amorphous SiO2/HfO2 with an oxide layer of 75% Gd and 25% Pt by ML-r2SCAN (remark: a learned potential made the glass; this method failed a lab check; the HfO2 is largely crystalline) → ΔVT -0.519 V
a-SiO₂/a-HfO₂ (oxide layer: 50% Al + 50% Ho) by ML-r2SCAN (remark: a learned potential made the glass; this method failed a lab check; the HfO2 is largely crystalline) → ΔVT -0.152 V
amorphous SiO₂/HfO₂ stack with a layer of uranium oxide by ML-r2SCAN (remark: a learned potential made the glass; this method failed a lab check; the HfO2 is largely crystalline) → ΔVT -0.257 V
amorphous SiO2/HfO2 with an oxide layer of 50% Bi and 50% W by ML-r2SCAN (remark: a learned potential made the glass; this method failed a lab check; the HfO2 is largely crystalline) → ΔVT -0.485 V
a-SiO₂/a-HfO₂ (oxide layer: 75% Mo + 25% W) by ML-r2SCAN (remark: a learned potential made the glass; this method failed a lab check; the HfO2 is largely crystalline) → ΔVT -0.223 V
amorphous SiO2/HfO2 with an oxide layer of 50% La and 50% Zr by ML-r2SCAN (remark: a learned potential made the glass; this method failed a lab check; the HfO2 is largely crystalline) → ΔVT -0.400 V
a-SiO₂/a-HfO₂ (oxide layer: 50% Ag + 50% W) by ML-r2SCAN (remark: a learned potential made the glass; this method failed a lab check; the HfO2 is largely crystalline) → ΔVT -0.679 V
amorphous SiO₂/HfO₂ stack with a layer of zirconium oxide at a cation areal density of 10.9×10¹⁴ cm⁻² by ML-r2SCAN (remark: a learned potential made the glass; this method failed a lab check; the HfO2 is largely crystalline) → ΔVT -0.091 V
amorphous SiO₂/HfO₂ stack with a layer of titanium oxide at a cation areal density of 10.9×10¹⁴ cm⁻² by ML-r2SCAN (remark: a learned potential made the glass; this method failed a lab check; the HfO2 is largely crystalline) → ΔVT -0.090 V
a-SiO₂/a-HfO₂ (oxide layer: 50% In + 50% P) by ML-r2SCAN (remark: a learned potential made the glass; this method failed a lab check; the HfO2 is largely crystalline) → ΔVT -0.257 V
amorphous SiO2/HfO2 with an oxide layer of 75% Ge and 25% Sr by ML-r2SCAN (remark: a learned potential made the glass; this method failed a lab check; the HfO2 is largely crystalline) → ΔVT -0.407 V
amorphous SiO₂/HfO₂ stack with a layer of cerium oxide by ML-r2SCAN (remark: a learned potential made the glass; this method failed a lab check; the HfO2 is largely crystalline) → ΔVT -0.486 V
amorphous SiO2/HfO2 with an oxide layer of 50% Pb and 50% Zr by ML-r2SCAN (remark: a learned potential made the glass; this method failed a lab check; the HfO2 is largely crystalline) → ΔVT -0.528 V
amorphous SiO2/HfO2 with an oxide layer of 75% Sc and 25% Li by ML-r2SCAN (remark: a learned potential made the glass; this method failed a lab check; the HfO2 is largely crystalline) → ΔVT -0.406 V
a-SiO₂/a-HfO₂ (oxide layer: 75% Na + 25% Sc) by ML-r2SCAN (remark: a learned potential made the glass; this method failed a lab check; the HfO2 is largely crystalline) → ΔVT -1.308 V
a-SiO₂/a-HfO₂ (oxide layer: 50% Ba + 50% Mo) by ML-r2SCAN (remark: a learned potential made the glass; this method failed a lab check; the HfO2 is largely crystalline) → ΔVT -0.851 V